Estimates, from a fitted model

For each compound: ML-estimated total thermal conductivity [W/(m K)]; ML-estimated melting point [K]
Mg$_2$Ge$_{0.51}$Si$_{0.49}$ | 4.1 1339
Rb$_2$Na$_4$S$_3$ | 2.1 1162
Ca4DyAl3O10 (Cm) | 2.0 2001
MnCo$_2$Se$_4$ | 1.8 1182
EuCoN$_2$ | 10 1672
Tl$_3$BiS$_4$ | 0.45 742
Fe$_2$Si$_3$ | 11 1550
Sc1.83Y0.17Ge2O7 | 5.0 1836
BaCS$_3$ | 1.1 1001
SrZnSnO$_4$ | 2.7 1788
sodium tetrachlorozincate (Na$_2$ZnCl$_4$) | 1.2 707
NdBi$_2$Rh$_2$O$_4$F$_7$ | 1.1 1205
K$_{0.95}$Ga$_{0.2}$Ni$_2$Se$_{1.8}$ | 2.0 1116
K0.57Rb0.43Cl | 2.7 947
AlCd2SbCl4 | 0.9 730
Cs$_4$SnSb$_6$ (P$\bar{3}$) | 0.54 838
Rh$_2$Si$_2$O$_7$ | 14 1617
Cu$_{0.578}$Hg$_{0.102}$Ag$_{0.3}$InTe$_2$ | 1.2 978
Cu0.75Na0.2In0.75Cr0.25Te2 | 1.2 968
LiCa$_{11}$P$_6$F$_5$ | 2.4 1705
LaSb12Ir4 | 3.1 1524
Na3GdP2S8 | 1.0 1031
LaCo2AsPd2O8 | 2.8 1500
rubidium strontium fluoride (RbSrF$_3$) | 2.4 1373
MoSbY | 6.7 2022
MgCr$_2$Se$_4$ | 3.3 1541
K$_7$Te$_3$Cl$_{19}$ | 0.65 848
potassium calcium fluoride (KCaF$_3$) | 4.4 1409
Mg$_{0.64}$Zn$_{0.36}$SiN$_2$Yb$_{0.02}$O$_{0.03}$ | 10 1974
LaAgSeO | 1.8 1670
Cs$_2$TbAgCl$_6$ (Fm$\bar{3}$m) | 0.46 966
BaGa$_{1.94}$Al$_{0.06}$GeSe$_6$ | 0.65 1152